NiSrFeF6 (space group P42nm), at 300 K / ML-r²SCAN+U / lattice thermal conductivity 2.14 W/mK
Pb2ZnO2I2 (space group C2/m), at 300 K / ML-r²SCAN+rVV10 / lattice thermal conductivity 1.42 W/mK
EuGaO3 (space group Pnma), at 300 K / ML-r²SCAN / lattice thermal conductivity 6.1 W/mK
Cd4CoMoO8 (space group Cmmm), at 300 K / ML-r²SCAN+U / lattice thermal conductivity 2.47 W/mK
FrMgSb (space group Pnma), at 300 K / ML-r²SCAN / lattice thermal conductivity 1.23 W/mK
Al4Cr2O9 (space group P-3c1), at 300 K / ML-r²SCAN+U / lattice thermal conductivity 27.0 W/mK
La2CoAlO6 (space group R-3), at 300 K / ML-r²SCAN+U / lattice thermal conductivity 5.1 W/mK
TiF4 (titanium tetrafluoride) (space group Fdd2), at 300 K / ML-r²SCAN / lattice thermal conductivity 1.44 W/mK